Mo alloyed with Na (T = 400 K) by ML-r2SCAN -> Gibbs energy of GB segregation -1.24 eV
Pt alloyed with Br (T = 700 K) by ML-r2SCAN -> Gibbs energy of GB segregation -0.96 eV
Mo alloyed with V (T = 600 K) by ML-r2SCAN -> Gibbs energy of GB segregation -0.02 eV
Cu alloyed with Sr (T = 400 K) by ML-r2SCAN -> Gibbs energy of GB segregation -2.00 eV
Al alloyed with N (T = 550 K) by ML-r2SCAN -> Gibbs energy of GB segregation -0.36 eV
Ni alloyed with Tc (T = 450 K) by ML-r2SCAN -> Gibbs energy of GB segregation -0.23 eV
Pd alloyed with Zn (T = 400 K) by ML-r2SCAN -> Gibbs energy of GB segregation -0.12 eV
Al alloyed with Sc (T = 500 K) by ML-r2SCAN -> Gibbs energy of GB segregation -0.38 eV
Ta alloyed with S (T = 850 K) by ML-r2SCAN -> Gibbs energy of GB segregation -2.30 eV
K in Rh at 550 K by ML-r2SCAN -> Gibbs energy of GB segregation -1.74 eV
Au alloyed with Cd (T = 400 K) by ML-r2SCAN -> Gibbs energy of GB segregation -0.25 eV
Cu alloyed with Sb (T = 400 K) by ML-r2SCAN -> Gibbs energy of GB segregation -0.75 eV
O in Rh at 600 K by ML-r2SCAN -> Gibbs energy of GB segregation -1.18 eV
Cu alloyed with Re (T = 900 K) by ML-r2SCAN -> Gibbs energy of GB segregation -0.26 eV
Mo alloyed with B (T = 450 K) by ML-r2SCAN -> Gibbs energy of GB segregation -2.97 eV
Cu alloyed with Be (T = 750 K) by ML-r2SCAN -> Gibbs energy of GB segregation -0.40 eV
Mo alloyed with H (T = 500 K) by ML-r2SCAN -> Gibbs energy of GB segregation -0.89 eV
Cu alloyed with Mn (T = 850 K) by ML-r2SCAN -> Gibbs energy of GB segregation -0.23 eV
Rh alloyed with Hg (T = 900 K) by ML-r2SCAN -> Gibbs energy of GB segregation -0.68 eV
Ni alloyed with Mn (T = 800 K) by ML-r2SCAN -> Gibbs energy of GB segregation -0.21 eV
Pd in Al at 550 K by ML-r2SCAN -> Gibbs energy of GB segregation -0.38 eV
O dissolved in Co (hcp) at 900 K by ML-r2SCAN -> Gibbs energy of GB segregation -0.84 eV
W alloyed with Tl (T = 700 K) by ML-r2SCAN -> Gibbs energy of GB segregation -1.87 eV
Rh dissolved in Co (hcp) at 900 K by ML-r2SCAN -> Gibbs energy of GB segregation -0.18 eV